These calculated values have been blurred a little, so none is exact.

The approximate r²SCAN+rVV10 with HSE06 band edges value of the hole barrier from GaSe into MoSTe for the 2D heterostructure MoSTe/GaSe (remark: this method failed a lab check: barrier for holes) is about -1.72 eV.
The hole barrier from SrIn2P2 into GeTe for GeTe(110) [Fm-3m] covered by SrIn2P2(10-10) [P6_3/mmc], according to approximate r²SCAN+rVV10 with HSE06 band edges, is 0.8 eV.
Estimated hole barrier from ScAl3N4 into BiO2 for BiO2(100) [C2/c] covered by ScAl3N4(010) [Cm] [wurtzite (11-20)] (approximate r²SCAN+rVV10 with HSE06 band edges): -0.15 eV.
For reference, the approximate r²SCAN (Ansatz, unrelaxed, k points: 3) change in electron barrier height (ΔΦ_B,n) for wide sample 3 of the contact of amorphous Ti0.50Si0.50 on silicon with Si replaced by Al at plane 4, site 3 (4 Si neighbours) is 0.20 eV.
Method: approximate r²SCAN+rVV10 with HSE06 band edges; property: electron barrier from HfNCl into GaTe; structure: the 2D heterostructure GaTe/HfNCl; value: about 0.6 eV.
Question: For a boron atom occupying a germanium lattice site next to a boron atom occupying a germanium lattice site in zinc-blende SiGe (alloy in an ordered configuration), what is the pairing energy for neutral pair from neutral constituents (positive if bound) in approximate HSE06? Answer: about -0.6 eV.
Question: For C on O's site next to N on O's site in HfO2 (Pca21), what is the minimum energy found with respect to the nearest pair for charge -3 and defect–defect distance 3.8 Å in approximate r2SCAN? Answer: -0.03 eV.
Within approximate PBE0, the pairing energy for (Sn_Hf–Sn_Hf)^× formed from Sn_Hf^× + Sn_Hf^× (positive if bound) for a tin atom occupying a hafnium lattice site next to a tin atom occupying a hafnium lattice site in monoclinic hafnium oxide (P2_1/c) comes to -0.22 eV.
Using approximate r2SCAN, we find that the work of separation W_sep without relaxation for the interface between crystalline Mo3NbN4 and Al2O3, interfacial oxygen 4.5 nm⁻² (remark: a learned potential made the glass) is 2.92 J/m².
